Compound, Space group, System, Method, Remark, Result
1L antimonene/Sc(0001) interface, -, -, ML-r²SCAN+rVV10, -, Wad (unrelaxed) 3.53 J m-2
tetragonal ZnAl2SiP4, "I-42m, #121", -, ML-DD-r²SCANH with spin-orbit coupling, -, predicted band gap 2.35 eV
tetragonal Ru5Ga4Ge, "P4/mmm, #123", -, ML-r2SCAN, -, incompressibility 228 GPa
monoclinic B3SbS6, "C2, #5", -, ML-r2SCAN, -, static relative permittivity 13.2
rhombohedral AgTeIO5, "R3m, #160", -, ML-r2SCAN, -, effective mass of electrons 0.83 m_0
K2Li2PaTe4, C2/m, interstitial H, "an ML model of the study of a defect (r²SCAN+rVV10, against HSE06's band edges)", further charges may be stable, mid-gap defect formation energy in the most favourable chemical-potential limit 1.45 eV
K7Ag6Pb2ICl16, P3, -, ML-r²SCAN+rVV10, -, effective mass of electrons 0.65 m_0
"Ga0.3125In0.6875As/Al0.5625In0.4375Sb heterojunction, strained to InAs (001)", -, -, ML-HSE06 + SOC, this method failed a lab check, band offset CBM(In0.4375Al0.5625Sb) − CBM(In0.6875Ga0.3125As) 1.31 eV